# Predictions of a model fitted to DFT

ML-DFT-r2SCAN run on manganese nickel nitride (Mn3NiN) (space group No. 221) finished: intraband plasma frequency = 2.79 eV
ML-r2SCAN+rVV10 run on non-crystalline Se0.71As0.16Te0.13 (remark: a learned potential made the glass) finished: mass density ρ_m = 4.54 g cm⁻³